Calculated results with some random noise added

Calculations on Se on Si's site next to interstitial Ni in silicon with approximate HSE06 yield a E_C − ε(+1/0) of 0.03 eV.
With approximate HSE06, we obtain for the P_Se-V_W pair in 2H-WSe2 (remark: P_Se–v_W(0) can rearrange into a lower defect; P_Se–v_W can rearrange into a lower defect) a CBM-referenced depth of ε(0/-1) of 0.75 eV.
Calculations on Mg on B's site next to a vacancy of B in cubic BN with approximate HSE06 (remark: Mg_B–v_B can rearrange into a lower defect) yield a -1/-2 level below the conduction band minimum of 2.95 eV.
With approximate HSE06, we obtain for substitutional fluorine on the oxygen sublattice next to an oxygen atom at an interstitial site in ferroelectric orthorhombic HfO2 (remark: F_O–O_i(-1) has rearranged away from the named sites; the host may rearrange around F_O–O_i(-3)) a depth of the -1/-3 level below the CBM of 0.5 eV.
Calculations on an arsenic atom occupying a nitrogen site paired with a Fe_Ga substitution in wurtzite GaN with approximate HSE06 yield a 0/-1 thermodynamic level below the CBM of 0.19 eV.
With approximate HSE06, we obtain for Mg on Ti's site next to Na on Sr's site in antiferrodistortive SrTiO3 (remark: sensitive to the host's soft mode; the perfect host can distort, which the reference lacks; the host may rearrange around Mg_Ti–Na_Sr(-1)) a transition level below conduction band (-1/-3) of 2.03 eV.
With approximate HSE06, we obtain for Ge at a site normally held by Si next to a single Mg atom replacing Si in alpha-quartz SiO2 a distance of the 0/-1 level below the conduction band of 5.49 eV.